Surrogate-model predictions

formula	functional	remark	work of separation [J/m²]
Fd-3m YPt2 (111) covered by Pm-3m ScPt3 (111)	surrogate r2SCAN+rVV10	-	3.87
I-4 Cu2ZnSnS4 (100) covered by I41/a SrMoO4 (001)	surrogate r2SCAN+rVV10	-	0.44
P63/mcm Ta5N6 (0001) covered by P4/mmm CoPt (001)	surrogate r2SCAN+rVV10	-	2.95
K(110) on MoO2(100) (tugarinovite structure)	surrogate r2SCAN+rVV10	this method has passed no lab check, and failed one on pairs that react	1.05
P-3m1 Pr2O2Se (0001) covered by Im-3m Ta (111)	surrogate r2SCAN+rVV10	this method failed a lab check: work of separation	2.2
P4/nmm ZrS(001) on C2/c BiVO4(010)	surrogate r2SCAN+rVV10	this method failed a lab check: work of separation	1.49
I-42m Cu2ZnGeS4 (001) covered by I4/mmm WSi2 (001)	surrogate r2SCAN+rVV10	this method failed a lab check: work of separation	1.41
P63/mmc LaSeF(10-14) on Pm-3m BaSnO3(100)	surrogate r2SCAN+rVV10	-	1.31
Pmn21 AgCd2GaS4 (010) covered by P42/nmc Nb4O5 (101)	surrogate r2SCAN+rVV10	this method failed a lab check: work of separation	1.53
Pnnm RuSb2 (010) covered by I4/mmm Bi2O2Te (101)	surrogate r2SCAN+rVV10	-	0.4
I-42d MgGeP2 (110) covered by P3121 Se (10-10)	surrogate r2SCAN+rVV10	-	0.62
Cmce Ga (001) covered by Pm-3m Cu3Au (111)	surrogate r2SCAN+rVV10	-	2.11
P-6m2 ZrTe (10-11) covered by P6/mmm YGa2 (10-11)	surrogate r2SCAN+rVV10	-	1.89
P4/mmm NbRu(101) on F-43m LuNiSb(110)	surrogate r2SCAN+rVV10	this method failed a lab check: work of separation	3.25
Pmmn Ag3Sn (001) covered by Cmc21 MoP2 (010)	surrogate r2SCAN+rVV10	-	1.37
Cmcm ScGe (010) covered by Fm-3m Co2MnSi (111)	surrogate r2SCAN+rVV10	-	3.18